According to ML-r2SCAN+rVV10 with HSE06 band edges, P4/mmm FeNi(001) on Fm-3m CaO(100), fit 2 (remark: this method failed a lab check) has an n-type Schottky barrier of 1.92 eV.
At the ML-r2SCAN+rVV10 with HSE06 band edges level, IrF3 (11-20) with a Ga (100) overlayer (remark: this method failed a lab check) shows an n-type Schottky barrier of 2.19 eV.
At the ML-r2SCAN+rVV10 with HSE06 band edges level, Pm-3n V3Sn(110) on F-43m LiZnN(110) (remark: this method failed a lab check) shows an n-type Schottky barrier of 0.18 eV.
At the ML-r2SCAN+rVV10 with HSE06 band edges level, CaMg2As2 (0001) with a Ni3P (101) overlayer (remark: this method failed a lab check) shows an n-type Schottky barrier of 1.02 eV.